Approximate values from a learned model for possibly hypothetical materials (not simulated directly).

[ML-DFT (r2SCAN)] Ca6Th3In4As10N2 in C2/c, no. 15: hole effective mass mh* = 0.56 m_e
[ML-r²SCAN+U] CrCuSb2MoO14F2 in P-1, no. 2, absolute temperature 300 K: phonon thermal conductivity of the isotopically pure crystal = 3.15 W m-1 K-1
[ML-r²SCAN+rVV10] amorphous Ta52Sb48 oxide (remark: a learned potential made the glass): density ρ = 6.65 g/cm³
[ML-hybrid DFT (HSE06)] AgYOS in P21/c: heat of formation = -2.07 eV per atom
[ML-DFT (r2SCAN)] amorphous SiO2–HfO2 (67 mol% SiO2, 33 mol% HfO2) (remark: a learned potential made the glass): total dielectric constant (electronic + ionic) = 6.68
[ML-r²SCAN+rVV10 with HSE06 band edges] LaOBr(001)/Ca(001) interface: ΦBn = 0.42 eV
[ML-DFT (r2SCAN)] Au2La2Ca (10-10) in P63/mmc, no. 194: vacuum work function = 2.81 eV
[ML-r²SCAN+rVV10] Se2O in P21, no. 4, absolute temperature 300 K: phonon thermal conductivity of the isotopically pure crystal = 0.96 W m-1 K-1